Crystal; Symmetry; Theory; Effective mass of holes [m₀]
monoclinic Ti2VCrCu2O8; #4; ML-r²SCAN+U; 8.1
rhombohedral Te7O6F30; #148; ML-r²SCAN+rVV10; 35
orthorhombic CaHf2TeSO7; #65; ML-r2SCAN meta-GGA; 1.40
triclinic Lu2V2SnOs2O11; #2; ML-r²SCAN+U; 3.4
monoclinic NbSe2Br2; #12; ML-r²SCAN+rVV10; 2.15
SrGa2As2; P21/c; ML-r²SCAN+rVV10; 0.66
triclinic C2H3AgN3O4Re; #2; ML-r²SCAN+rVV10; 7.1
monoclinic Sr7Sb4O13; #14; ML-r²SCAN+U; 3.4
trigonal GeSiH3; #147; ML-r²SCAN+rVV10; 0.63
triclinic Cu2MnGeSeS3; #1; ML-r2SCAN meta-GGA; 1.35
hexagonal Rb2(BO3)I; #176; ML-r2SCAN meta-GGA; 4.1
orthorhombic TlCu2Br2Cl; #63; ML-r²SCAN+rVV10; 4.3
rhombohedral Mg2CdV6·12H2O; #148; ML-r²SCAN+rVV10; 31.6
triclinic Sr2YAlPb3S8; #2; ML-r²SCAN+rVV10; 0.77
Ag2Te3Se2SO16; C2; ML-r2SCAN meta-GGA; 6.0
hexagonal bismuth telluroiodide; #186; ML-r²SCAN+rVV10; 0.85
Ag6MgF8; R-3; ML-r2SCAN meta-GGA; 15.2
triclinic Li6CuRh4O10; #2; ML-r2SCAN meta-GGA; 7.5
Ge5H6InClN4O6; P-1; ML-r²SCAN+rVV10; 4.6
hexagonal Nd3Al3Ni2S10; #173; ML-r2SCAN meta-GGA; 5.7
tetragonal AgCo4GaS8; #111; ML-r²SCAN+rVV10; 2.60
triclinic C16H26N2S2; #2; ML-r²SCAN+rVV10; 7.5
Si7CO6F4; P63mc; ML-r²SCAN+rVV10; 2.19
triclinic La6CuW2O13Cl5; #2; ML-r²SCAN+rVV10; 12.0